Estimated by a model fitted to DFT

Crystal & Space group & System & Theory & Remark & Result \\
\hline
m-ZrO2 & - & lutetium substituting for zirconium beside barium in place of one zirconium atom & ML-HSE06 & shallow levels aren't counted & transition level above valence band (0/-1) 0.85 eV \\
zinc-blende GaSb & - & diffusing B interstitials with charge +3 & estimated HSE06 & - & rate-limiting migration barrier 0.91 eV \\
baddeleyite-type HfO2 & - & La at a site normally held by Hf and a vacancy on the Hf sublattice on neighbouring sites & ML-HSE06 & - & defect-pair binding energy for La_Hf(-1) + v_Hf(-2) → La_Hf–v_Hf(-3) 0.77 eV \\
Y3Al5O12 & Ia-3d & interstitial C atoms carrying total charge -2, garnet & surrogate r2SCAN & - & migration barrier 1.32 eV \\
Au & Fm-3m & Ga_Au-V_Au pair, fcc & ML-predicted r2SCAN & - & migration enthalpy 0.43 eV \\
w-AlN & - & La_Al-Mn_Al pair & ML-HSE06 & - & binding energy when E_F lies at the valence band's top -0.21 eV \\
A-type La2O3 & - & nearest-neighbour pair of Hf at a site normally held by La and a single Sn atom replacing La & ML-estimated HSE06 & shallow levels aren't counted & -2/-4 ionization level above the VBM 5.03 eV \\
diamond cubic Si & Fd-3m & Se on Si's site next to interstitial F & ML-estimated HSE06 & - & binding energy (positive if they attract) (between neutral defects) 1.52 eV \\